Machine-learning estimates for possibly hypothetical materials (not first-principles results):

Calculations on AmPO₄ (C2/c) with ML-r2SCAN meta-GGA yield an IR intensity of the most intense mode of 1331 km/mol.
Calculations on Sr₄SiP (P4/mmm) with ML-r2SCAN meta-GGA yield a C66 of 29 GPa.